Machine-learning estimates, not calculations

Within estimated r²SCAN+rVV10, the cubic RbGeI3 (110)/tetragonal AlInAs2 (100) [zincblende (110)] interface is found to have a work of separation of 0.32 J m⁻².

the oP10-CrB4 (101)/cubic MgSe (100) interface was studied in estimated r²SCAN+rVV10 (remark: this method failed a lab check: work of separation), where its work of separation equals 1.09 J m⁻².